Properties predicted by machine learning for known or invented materials (not calculations)

compound; symmetry; method; result
Ca12SrMg3; P4/mmm; ML-r2SCAN; K0 19 GPa
YPd3/GaAs (001); -; ML-r2SCAN; interface energy 0.3 J/m^2